Neither calculated nor measured, every value below is a machine-learned model's estimate of what the named method would find. Some random noise has been added.

Using estimated r2SCAN meta-GGA, we find that the minimum segregation energy (interface minus semiconductor interior, at the most favourable site) for the Tl/Si (001) heterointerface hosting a single ruthenium interstitial (remark: an idealized interface) is about -0.95 eV.
At the estimated r2SCAN meta-GGA level, the segregation energy (minimum dopant energy over interface sites minus its energy within the semiconductor) for an extra manganese atom between lattice sites in the interfacial region of IrGe (MnP type)/Si (111) (remark: an idealized interface) is about -1.2 eV.
Property: complex binding energy (neutral pair from neutral constituents, isolated defects minus complex); system: Br on Si's site next to interstitial Au in zinc-blende SiGe (F-43m, an ordered alloy); estimated HSE06 hybrid DFT value: 2.3 eV.
Next is the gold adatom as a nearest neighbour of one fluorine atom adsorbed on the sheet in monolayer WS$_{2}$, where estimated HSE06 hybrid DFT puts the pair binding energy (neutral charge states, negative if unbound) at 3.49 eV.
Turning to the In_Sc-Na_i associate in cubic Sc2O3 (Ia-3), the estimated HSE06 hybrid DFT E_bind (energy released on pairing) for neutral defects amounts to about 0.86 eV.
Applied to the ZrNi$_{2}$Si$_{2}$/Si (001) heterointerface hosting an extra lithium atom between lattice sites (remark: an idealized interface), estimated r2SCAN meta-GGA gives the solute segregation energy (energy with the dopant at its preferred interface site less that with it in the semiconductor) as -0.5 eV.
Estimated HSE06 hybrid DFT | the (Ru_Si–Ptᵢ) defect complex in diamond cubic Si | binding energy (positive if they attract) (between neutral defects) | 2.0 eV
The estimated HSE06 hybrid DFT result for the pair binding energy for neutral defects (positive if bound) of Sn on Ge's site next to interstitial Mn in diamond-cubic Ge (Fd-3m) is 0.16 eV.
The binding energy (separated minus paired, all defects neutral) for one zinc atom adsorbed on the sheet as a nearest neighbour of the N_Mo substitutional defect in monolayer MoTe$_{2}$, according to estimated HSE06 hybrid DFT, is about 3.3 eV.
